Task: estimate the ML-r²SCAN+rVV10 with HSE06 band edges result for monolayer PtSe2 on TiN(100) (remark: this method failed a lab check).
Answer: barrier height Φ_Bn 0.49 eV

Q: What does ML-DD-r²SCANH give for Lu2Si2O7 [P43212]?
A: The predicted bandgap energy is 8.61 eV.

Q: What does ML-HSE06 + spin-orbit coupling give for the interface of In0.6875Al0.1875Ga0.125As with In0.125Al0.8125Ga0.0625As0.6875Sb0.3125 on a (001) AlAs substrate (remark: this method failed a lab check)?
A: The conduction band step from In0.6875Al0.1875Ga0.125As to In0.125Al0.8125Ga0.0625As0.6875Sb0.3125 is 0.48 eV.

Q: What does ML-r2SCAN give for the Sn7SeO16(001) surface [Immm]?
A: The γ_surf is 1.03 J/m².

Task: estimate the ML-r2SCAN result for the Cd3BeSe4(311) surface [P-43m].
Answer: ionization potential (IP) 5.83 eV

Task: estimate the ML-HSE06 result for a F interstitial in scheelite-type CaZnF4 (remark: further charges may be stable).
Answer: acceptor ionization energy (−/0) 1.66 eV

Q: What does ML-r²SCAN+rVV10 give for cubic AlAs(110) on top of orthorhombic FeAs2(010) (remark: this method failed a lab check)?
A: The ideal work of separation (W_sep) is 1.12 J/m².

Task: estimate the ML-HSE06 result for SrTcTe3 [I-4m2].
Answer: high-frequency dielectric constant 13.3

Task: estimate the ML-r²SCAN and r²SCAN+rVV10 result for Rb4CdCl6 [R-3c].
Answer: high-frequency dielectric constant 2.57

Task: estimate the ML-r²SCAN+rVV10 with HSE06 band edges result for Pb(001) on top of Ca-terminated orthorhombic perovskite-structured CaZrO3(010).
Answer: barrier height Φ_Bn 2.24 eV

Q: What does ML-r²SCAN+rVV10 give for amorphous Si42Zn17S41 (remark: a learned potential made the glass)?
A: The ΔE_f is -0.37 eV/atom.

Task: estimate the ML-PBEsol result for the (114) surface of Ta3N4 [Pnma].
Answer: γ_surf 2.16 J/m²

Q: What does ML-r2SCAN give for the Ga–Si antisite pair in Mg3Ga2Si3O12 [Ia-3d] (charge: 0)?
A: The close anti-site pair energy is 1.56 eV.

Q: What does ML-r2SCAN give for Zn in dilute solid solution in Mo?
A: The solution enthalpy referenced to the pure solute element is 0.47 eV.

Q: What does ML-r²SCAN+rVV10 give for K2ZnCl4 [Pna21]?
A: The incompressibility is 17.6 GPa.

Task: estimate the ML-PBEsol result for ZrMn2Si4Sn2 [P-3m1].
Answer: electron-phonon resistivity at 300 K 44.8 micro-ohm cm

Q: What does ML-r2SCAN give for VNi3Ag2Te15 [R3m]?
A: The electron-phonon resistivity at 300 K is 126 micro-ohm cm.

Task: estimate the ML-HSE06 result for C12H11IN2S [Cc].
Answer: E_f 0.00 eV/atom

Q: What does ML-r²SCAN+rVV10 with HSE06 band edges give for the hexagonal Mg(0001)/orthorhombic BiCuS2(001) interface (remark: this method failed a lab check)?
A: The barrier height Φ_Bn is -0.05 eV.

Q: What does ML-r²SCAN+rVV10 with HSE06 band edges give for the cubic Cu(100)/cubic Pr2O3(100) interface (remark: this method failed a lab check; 4f levels left out)?
A: The barrier height Φ_Bn is 2.03 eV.

Task: estimate the ML-r2SCAN result for MnPd6Pt5 [Cmmm].
Answer: G 69 GPa

Task: estimate the ML-r²SCAN+rVV10 result for the Bi–Cu antisite pair in Bi2Cu2Te5 [R3m] (charge: 0).
Answer: close anti-site pair energy 0.54 eV

Task: estimate the ML-r2SCAN result for Ti4GaB6 [P-6m2].
Answer: incompressibility 214 GPa

Task: estimate the ML-r2SCAN result for the ThZr3(11-21) surface [P63/mmc].
Answer: γ_surf 1.56 J/m²